These calculated values have been blurred a little, so none is exact

* β-Si₃N₄, boron replacing silicon next to germanium replacing silicon: approximate HSE06 (remark: some electrons of B_Si–Ge_Si(-3) may be the host's own) transition level above valence band (-1/-3) 5.22 eV
* m-ZrO₂, titanium replacing zirconium next to a fluorine interstitial: approximate HSE06 (remark: Ti_Zr–F_i(+1) can rearrange into a lower defect; Ti_Zr–F_i(+1) is lower with its parts further apart; the host may rearrange around Ti_Zr–F_i(+1); a lower state of Ti_Zr–F_i(+1) may be missing; the host may rearrange around Ti_Zr–F_i(0); Ti_Zr–F_i can rearrange into a lower defect) transition level above valence band (+1/0) -0.21 eV
* monoclinic HfO₂, lutetium replacing hafnium next to strontium replacing hafnium: approximate HSE06 (remark: the host may rearrange around Lu_Hf–Sr_Hf(0); the host may rearrange around Lu_Hf–Sr_Hf(-1)) transition level above valence band (0/-1) 0.34 eV
* wurtzite GaN (space group P63mc), Mn on Ga's site next to Si on Ga's site: approximate HSE06 transition level above valence band (+2/+1) 0.44 eV
* monoclinic Ga₂O₃, lithium replacing gallium next to nitrogen replacing oxygen: approximate HSE06 transition level above valence band (0/-2) 2.86 eV
* Si, substitutional gold next to substitutional gallium: approximate HSE06 (remark: at or just beyond a band edge in HSE06) transition level above valence band (+2/+1) -0.48 eV
* hexagonal La2O3 (space group P-3m1), N on O's site next to Zr on La's site: approximate HSE06 transition level above valence band (0/-2) 4.72 eV